# Machine-learning estimates for known or invented materials (not simulated directly)

a-SiO2 covered by PtSr was studied in ML-r2SCAN (remark: a learned potential made the glass; this method failed a lab check), where its effective work function equals 2.94 eV.
Within ML-r2SCAN, largely disordered CaTi on amorphous HfO2 with 7 O/nm² between them (remark: a learned potential made the glass; this method failed a lab check) is found to have an effective work function of 3.33 eV.
Within ML-r2SCAN, a-HfSiO4 covered by Pt3Ca, with 4.5 interfacial O atoms per nm² (remark: a learned potential made the glass; this method failed a lab check) is found to have an effective work function of 4.87 eV.
a-HfO2 covered by crystalline NbN was studied in ML-r2SCAN (remark: a learned potential made the glass; this method failed a lab check), where its effective work function equals 3.64 eV.
Within ML-r2SCAN, a-SiO2 covered by Fe3Zr (remark: a learned potential made the glass; this method failed a lab check) is found to have an effective work function of 3.79 eV.
Within ML-r2SCAN, a-HfSiO4 covered by crystalline Hf3PtC4 (remark: a learned potential made the glass; this method failed a lab check) is found to have an effective work function of 4.59 eV.
Within ML-r2SCAN, a-SiO2 covered by Pd3Co (remark: a learned potential made the glass; this method failed a lab check) is found to have an effective work function of 4.70 eV.
a-HfO2 covered by BaRu was studied in ML-r2SCAN (remark: a learned potential made the glass; this method failed a lab check), where its effective work function equals 3.30 eV.
Within ML-r2SCAN, crystalline TaWN2 on amorphous ZrO2 (remark: a learned potential made the glass; this method failed a lab check) is found to have an effective work function of 4.40 eV.
a-SiO2 covered by Ta3Si was studied in ML-r2SCAN (remark: a learned potential made the glass; this method failed a lab check), where its effective work function equals 4.14 eV.
Within ML-r2SCAN, a-HfO2 covered by Sr3Fe (remark: a learned potential made the glass; this method failed a lab check) is found to have an effective work function of 3.24 eV.
a-ZrO2 covered by CrTi was studied in ML-r2SCAN (remark: a learned potential made the glass; this method failed a lab check), where its effective work function equals 3.77 eV.
Within ML-r2SCAN, a-HfSiO4 covered by largely disordered MgZn (remark: a learned potential made the glass; this method failed a lab check) is found to have an effective work function of 3.71 eV.
Within ML-r2SCAN, a-HfO2 covered by Mn3Nb, with 2 interfacial O atoms per nm² (remark: a learned potential made the glass; this method failed a lab check) is found to have an effective work function of 4.04 eV.
Within ML-r2SCAN, TcBi on amorphous Al2O3 (remark: a learned potential made the glass; this method failed a lab check) is found to have an effective work function of 4.26 eV.
Within ML-r2SCAN, crystalline Ir3W on amorphous SiO2 (remark: a learned potential made the glass; this method failed a lab check) is found to have an effective work function of 4.94 eV.
Within ML-r2SCAN, a-HfO2 covered by Cd3Pb (remark: a learned potential made the glass; this method failed a lab check) is found to have an effective work function of 3.94 eV.
a-SiO2 covered by W3Ru was studied in ML-r2SCAN (remark: a learned potential made the glass; this method failed a lab check), where its effective work function equals 4.24 eV.
a-ZrO2 covered by crystalline Nb3Ru, with 4.5 interfacial O atoms per nm² was studied in ML-r2SCAN (remark: a learned potential made the glass; this method failed a lab check), where its effective work function equals 3.94 eV.
a-HfO2 covered by HfOs was studied in ML-r2SCAN (remark: a learned potential made the glass; this method failed a lab check), where its effective work function equals 3.68 eV.
Within ML-r2SCAN, a-ZrO2 covered by BePd, with 2 interfacial O atoms per nm² (remark: a learned potential made the glass; this method failed a lab check) is found to have an effective work function of 4.05 eV.
a-ZrO2 covered by MgW was studied in ML-r2SCAN (remark: a learned potential made the glass; this method failed a lab check), where its effective work function equals 3.54 eV.
a-ZrO2 covered by crystalline W3YN4, with 2 interfacial O atoms per nm² was studied in ML-r2SCAN (remark: a learned potential made the glass; this method failed a lab check), where its effective work function equals 3.77 eV.
Within ML-r2SCAN, a-HfSiO4 covered by crystalline Ni3Al, with 7 interfacial O atoms per nm² (remark: a learned potential made the glass; this method failed a lab check) is found to have an effective work function of 5.53 eV.
Within ML-r2SCAN, a-HfO2 covered by crystalline W3Hf, with 7 interfacial O atoms per nm² (remark: a learned potential made the glass; this method failed a lab check) is found to have an effective work function of 3.96 eV.
Within ML-r2SCAN, crystalline Ir3WC4 on amorphous HfO2 with 4.5 O/nm² between them (remark: a learned potential made the glass; this method failed a lab check) is found to have an effective work function of 4.93 eV.
Sr3Au on amorphous HfO2 was studied in ML-r2SCAN (remark: a learned potential made the glass; this method failed a lab check), where its effective work function equals 3.24 eV.
Within ML-r2SCAN, a-HfO2 covered by HfNi, with 2 interfacial O atoms per nm² (remark: a learned potential made the glass; this method failed a lab check) is found to have an effective work function of 3.65 eV.
a-Al2O3 covered by Hf3Be was studied in ML-r2SCAN (remark: a learned potential made the glass; this method failed a lab check), where its effective work function equals 3.66 eV.
a-Al2O3 covered by largely disordered Al3Hf was studied in ML-r2SCAN (remark: a learned potential made the glass; this method failed a lab check), where its effective work function equals 3.63 eV.
Within ML-r2SCAN, Sc3Ag on amorphous Al2O3 (remark: a learned potential made the glass; this method failed a lab check) is found to have an effective work function of 3.46 eV.
a-HfO2 covered by Ti3Ag was studied in ML-r2SCAN (remark: a learned potential made the glass; this method failed a lab check), where its effective work function equals 3.58 eV.